Neural-network predictions for materials that may not exist (not simulated directly):

Calculations on orthorhombic NaMn2Fe3PbO8 (Pmn21, no. 31) with ML-r2SCAN+U yield an estimated VBM–CBM gap of 1.5 eV. Calculations on a-GeAsTeSe (atomic ratio Ge:As:Te:Se = 11:29:9:51) with ML-r2SCAN+D3 (remark: a learned potential made the glass) yield a formation energy per atom of -0.1 eV/atom. With ML-r2SCAN+rVV10 with HSE06 band edges, we obtain for R-3m PtCoO2(0001) on I-42d AgGaTe2(110) (remark: this method failed a lab check) a barrier height ΦBn of 0.4 eV. Calculations on 6H SiC(0001)B with a hexagonal perovskite Ba5Nb4O15(0001) overlayer with ML-r2SCAN+rVV10 (remark: this method failed a lab check) yield a work of interfacial separation of 1.6 J/m^2.